A fitted model's guesses for real and hypothetical materials (not simulated directly):

Pm-3m TiIr3(100) on I-43d Bi4Si3O12(100) by ML-r²SCAN+rVV10 with HSE06 band edges (remark: this method failed a lab check) -> Schottky barrier height for electrons 2.42 eV
Al(110) (Fm-3m) contact on SrSb2O6(10-11) (P-31m) by ML-r²SCAN+rVV10 with HSE06 band edges (remark: this method failed a lab check) -> Schottky barrier height for electrons 0.27 eV
Pd3B(010) (Pnma) contact on Te(10-10) (P3_121), lattice match 2 by ML-r²SCAN+rVV10 with HSE06 band edges (remark: this method failed a lab check) -> Schottky barrier height for electrons 0.31 eV
C2/m CoGe(001) on P21/m ZrSe3(001) by ML-r²SCAN+rVV10 with HSE06 band edges (remark: this method failed a lab check) -> Schottky barrier height for electrons 0.18 eV